Surrogate-model predictions

## film of 6H SiC (0001)A on V2O5 (001) (P21/m)
ML-predicted r2SCAN+rVV10 results
separation work: 2.2 J m⁻²

## film of NbN (10-12) (P-6m2) on SnO2 (101) (P42/mnm)
ML-predicted r2SCAN+rVV10 results
remark: this method failed a lab check: work of separation
separation work: 4.8 J m⁻²

## film of ZrAl3 (001) (I4/mmm) on NdSF (001) (P4/nmm)
ML-predicted r2SCAN+rVV10 results
remark: this method failed a lab check: work of separation
separation work: 1.6 J m⁻²

## Fm-3m CoSi2(111) on Fm-3m CaF2(111)
ML-predicted r2SCAN+rVV10 results
remark: this method failed a lab check: work of separation
separation work: 0.6 J m⁻²

## P-1 HfZrO4(001) [baddeleyite (001)] on P42/nmc HfO2(001)
ML-predicted r2SCAN+rVV10 results
separation work: 3.5 J m⁻²

## film of Ho (10-11) (P63/mmc) on AuSn (10-11) (P63/mmc)
ML-predicted r2SCAN+rVV10 results
separation work: 3 J m⁻²

## film of Ti2GaC (0001) (P63/mmc) on TiTe2 (0001) (P-3m1)
ML-predicted r2SCAN+rVV10 results
separation work: 2.4 J m⁻²

## film of ScNi2 (111) (Fd-3m) on TiB2 (0001) (P6/mmm)
ML-predicted r2SCAN+rVV10 results
separation work: 5.4 J m⁻²

## film of Re (0001) (P63/mmc) on Al2O3 (100) (C2/m)
ML-predicted r2SCAN+rVV10 results
remark: this method failed a lab check: work of separation
separation work: 0.9 J m⁻²

## I4/mcm Ta2Ni(211) on Fm-3m Pd(110)
ML-predicted r2SCAN+rVV10 results
separation work: 5.7 J m⁻²

## film of Ni3Sn4 (001) (C2/m) on CuTe (001) (Pmmn)
ML-predicted r2SCAN+rVV10 results
separation work: 0.7 J m⁻²

## film of TiAl3 (001) (I4/mmm) on MgCN2 (01-12) (R-3m)
ML-predicted r2SCAN+rVV10 results
remark: this method failed a lab check: work of separation
separation work: 0.8 J m⁻²